# Surrogate-model predictions for known or invented materials (not first-principles results)

ML-r2SCAN run on monoclinic Ni8Si2B (space group No. 12) finished: lowest of the three principal unscreened plasma energies = 3.34 eV
ML-r2SCAN+rVV10 run on monoclinic La4SnSeTe2 (space group No. 10) finished: lowest of the three principal unscreened plasma energies = 3.14 eV
ML-r2SCAN run on trigonal Nb3Tl15Mo4Ru8 (space group No. 154) finished: lowest of the three principal unscreened plasma energies = 1.47 eV
ML-r2SCAN run on Sc2Ir5GeSi2 (space group P4/mbm) finished: lowest of the three principal unscreened plasma energies = 1.87 eV
ML-r2SCAN run on rhombohedral Si2Sn3As2P3Ir20 (space group No. 160) finished: lowest of the three principal unscreened plasma energies = 2.63 eV
ML-r2SCAN run on tetragonal Hf3VFe4 (space group No. 123) finished: lowest of the three principal unscreened plasma energies = 3.65 eV
ML-r2SCAN run on La2Pt2Bi (space group P4/mbm) finished: lowest of the three principal unscreened plasma energies = 3.61 eV
ML-r2SCAN run on NdSc3VAsO5 (space group P4/nmm) finished: lowest of the three principal unscreened plasma energies = 0.10 eV